| Formula | Symmetry | Case | Method | Remark | Result |
|---|---|---|---|---|---|
| Hf(0001) deposited on tugarinovite-type MoO2(100) | - | - | ML-r²SCAN+rVV10 | this method failed a lab check | work of separation 3.84 J/m2 |
| Co9SiRh4C12 | P4/mmm | - | ML-r2SCAN | - | ΔHf 0.18 eV atom⁻¹ |
| Ni3Rh7 | Im-3m | - | ML-r2SCAN | - | shear modulus μ 124 GPa |
| aluminum | I41/amd | isolated Cu solute atom | ML-r2SCAN | - | heat of solution ΔH_sol from the pure element -0.05 eV |
| P63/mmc Pm(0001) on top of Fm-3m HfO2(111) | - | - | ML-r²SCAN+rVV10 with HSE06 band edges | this method failed a lab check; 4f levels left out | n-SBH 0.93 eV |
| NiMn3Cr2(PO4)6 | P1 | - | ML-r²SCAN+U | without LO-TO splitting | highest-frequency Γ mode without LO–TO splitting 1209 cm^-1 |
| cesium silver antimony bromide | Fm-3m | - | ML-r²SCAN and r²SCAN+rVV10 | - | high-frequency relative permittivity 5.07 |
| amorphous Al0.54La0.25Te0.13Ti0.08Ox | - | - | ML-r²SCAN with HSE06's shift | a learned potential made the glass; this method failed a lab check | estimated Tauc gap 4.33 eV |
| CsCuZnF6 | P312 | - | ML-HSE06 | - | estimated electronic band gap 3.76 eV |
| face-centered cubic rhodium | - | isolated Co solute atom | ML-r2SCAN | - | heat of solution ΔH_sol from the pure element 0.16 eV |
| (01-15)-oriented Sn2TaRe3 surface | R-3m | - | ML-r2SCAN | - | work function Φ 4.43 eV |
| Y2Al3Zn15Rh20 | Imma | - | ML-r2SCAN | - | ΔHf -0.58 eV atom⁻¹ |
| amorphous Ge22S63Te15 | - | - | ML-r²SCAN+D3 | a learned potential made the glass | estimated energy gap excluding band tails 1.85 eV |
| CaTiGe | P4/nmm | - | ML-r2SCAN | - | plasma energy 1.83 eV |
| Y4TaNb3O16 | C2221 | - | ML-r2SCAN | - | total (electronic + ionic) dielectric constant 24.5 |
| BaAg15ZnGa8Al7Se32 | P-4 | - | ML-HSEsol | - | estimated electronic band gap 1.85 eV |
| amorphous Ta44Si38La18 oxynitride with 16% N | - | - | an ML model of a learned potential | - | density 5.66 g cm⁻³ |
| CsLaSi2Te2O12 | P-3 | pair of Cs_Te and Te_Cs antisite defects, charge: 0 | ML-r2SCAN | - | formation energy of a pair of neighbouring anti-site defects 7.82 eV |
| amorphous silicon yttrium indium oxynitride (Si0.75Y0.18In0.07O0.75N0.75) | - | - | ML-r²SCAN+rVV10 | a learned potential made the glass | Young modulus 142 GPa |
| Cs2HgI2F2 | I4/mmm | - | ML-optB86b-vdW | - | ΔHf -1.71 eV atom⁻¹ |
| Ge2Si2O7 | P21 | V_O migration, path: the easiest | ML-r²SCAN+rVV10 on a learned potential's paths | - | migration energy 0.88 eV |
| Fm-3m Au(111) on P63/mcm Hf5Al3N(10-10) | - | - | ML-r²SCAN+rVV10 | this method failed a lab check | work of separation 3.46 J/m2 |
| Ba2AgSn3 | Fmmm | - | ML-r2SCAN | - | plasma energy 1.25 eV |
| Al3ScN4 | C2/c | - | ML-r2SCAN | without LO-TO splitting | highest-frequency Γ mode without LO–TO splitting 772 cm^-1 |